Approximate values: calculated results with some random noise added.

We consider vanadium-doped W at 850 K, for which the approximate DFT-r2SCAN intergranular segregation free energy is about 0.02 eV.
At the approximate DFT-r2SCAN level, the intergranular segregation free energy for Hf-doped Ti at 700 K is -0.41 eV.
The approximate DFT-r2SCAN functional places the intergranular segregation free energy for N-doped W at 400 K at -2.97 eV.
[approximate DFT-r2SCAN] The intergranular segregation free energy for Y-doped Au at 900 K is -0.48 eV.
For reference, the approximate DFT-r2SCAN intergranular segregation free energy for Ca in Mo at 550 K is about -1.75 eV.
The intergranular segregation free energy that approximate DFT-r2SCAN assigns to O-doped Co at 750 K is -0.9 eV.
The entry for N in W at 400 K records the approximate DFT-r2SCAN intergranular segregation free energy as -2.81 eV.
Turning to Au in Ni at 400 K, the approximate DFT-r2SCAN intergranular segregation free energy amounts to about -0.73 eV.
The entry for Hf-doped Cu at 600 K records the approximate DFT-r2SCAN intergranular segregation free energy as about -0.69 eV.
For Hg-doped W at 750 K, we find the approximate DFT-r2SCAN intergranular segregation free energy to be about -1.91 eV.
Evaluating the intergranular segregation free energy for Hg in W at 750 K with approximate DFT-r2SCAN gives about -2.1 eV.
We consider W in Pt at 750 K, for which the approximate DFT-r2SCAN intergranular segregation free energy is about -0.12 eV.
If you need the intergranular segregation free energy for In-doped Co at 800 K, approximate DFT-r2SCAN gives -0.61 eV.
Question: For Sr in Mo at 800 K, what is the intergranular segregation free energy in approximate DFT-r2SCAN? Answer: about -2.40 eV.
System: B-doped Cu at 500 K; functional: approximate DFT-r2SCAN; intergranular segregation free energy: -1.69 eV.
What does approximate DFT-r2SCAN give for the intergranular segregation free energy of B-doped Ta at 550 K? about -3.25 eV.
We consider Ag-doped Ta at 400 K, for which the approximate DFT-r2SCAN intergranular segregation free energy is about -0.51 eV.
